1. CsCl-type NdZn(110)/cubic GaAs(110): ML-r2SCAN+rVV10 with HSE06 band edges (remark: this method failed a lab check; 4f levels left out) ΦBn 0.6 eV
2. AuO2F (space group C222_1, no. 20): ML-r2SCAN+rVV10 (remark: without LO-TO splitting) highest optical phonon frequency at Γ 965 cm^-1
3. Si (silicon) (space group Cmcm, no. 63), phosphorus at a substitutional site: an ML model of the study of a defect (r2SCAN, against HSE06's band edges) (remark: further charges may be stable) E_form (mid-gap Fermi level, growth conditions favoring the defect) 0.2 eV
4. interface between Ni(001) and ζ-Fe2N-structured Mo2C(110): ML-r2SCAN+rVV10 (remark: this method failed a lab check) W_sep 4.4 J m⁻²
5. Ba-Y-Co-Cu compound Ba3Y3Co4Cu4 (space group R3m, no. 160), (11-20) facet: ML-RPBE CO adsorption energy (RPBE) -1.8 eV
6. rhombohedral GeSb2Te4(0001)/orthorhombic Sr2PdO3(001) junction: ML-r2SCAN+rVV10 (remark: this method failed a lab check) W_sep 0.4 J m⁻²
7. Fe-Nb-Al compound Fe2NbAl (space group Cm, no. 8), (110) facet: ML-r2SCAN meta-GGA surface energy γ 2.4 J m⁻²
8. Ca6HfO8 (space group P4): ML-r2SCAN meta-GGA (remark: without LO-TO splitting) highest optical phonon frequency at Γ 587 cm^-1
9. Cr11O15P (space group P1, no. 1), P–O antisite pair, charge: 0: ML-r2SCAN meta-GGA formation energy of a close antisite pair 4.5 eV
10. Mg (magnesium) (space group P6/mmm, no. 191), Zn in dilute solid solution: ML-r2SCAN meta-GGA solution energy referenced to the solute's elemental chemical potential 0.0 eV
11. Pr(SO4)(OH) (space group P2_1/c, no. 14), (101) facet: an ML model of the study of adsorption in HSE06 (starting from r2SCAN's structures) F adsorption energy (HSE06) 1.8 eV
12. amorphous SiO2/HfO2 with an oxide layer of 50% Sr and 50% Sn: ML-r2SCAN meta-GGA (remark: a learned potential made the glass; this method failed a lab check; the HfO2 is largely crystalline) threshold voltage shift -0.64 V
13. ScBe4Si2AgSe10 (space group C2/m, no. 12): ML-r2SCAN+rVV10 estimated electronic band gap 1.6 eV
14. amorphous Ta46Y33Si21 oxide: ML-r2SCAN+rVV10 (remark: a learned potential made the glass) E-modulus 93 GPa
15. scandium indium sulfide (ScIn3S5) (space group C2/m, no. 12), (001) facet, from the bulk band edges: ML-r2SCAN meta-GGA VBM depth below vacuum 5.5 eV
16. La2PdS3 (space group C2/c), (001) surface, from the bulk band edges: ML-HSE06 hybrid DFT VBM depth below vacuum 5.4 eV